Estimates, from a fitted model

Columns: ML-estimated shear modulus [GPa]; ML-estimated incompressibility [gigapascals]; ML-estimated thermal conductivity [W/(m K)]; ML-estimated highest phonon frequency [THz]; ML-estimated tensile modulus [GPa]
Ce₂MnO₄ = 52 122 2.96 16.8 135
Al₂Fe₃Ge₃O₁₂ = 80 177 4.10 26.1 212
Cs₃Cd₃CuF₁₁ = 21 49.2 1.46 15.0 55
Co₀.₁₈₅Mn₀.₅₅₅Fe₀.₁₈Mg₀.₀₈Al₂O₄ = 90 203 6.4 24.2 228
MnNbMo = 90 213 23.1 9.45 240
As₂CaCo₁.₃₀₂Ni₀.₅₅₈ = 42 67 13.6 8.30 107
K2SrYb4O14·2H2O = 31 67 1.99 50.4 80
Na₃Ca₃GaSb₄ = 17 32.5 1.16 7.37 42.7